{"compound": "Cu2Ir5La3(1 1 1) surface", "space_group": "P4/mbm", "method": "ML-DFT-r2SCAN", "specific surface energy [J/m2]": 1.50}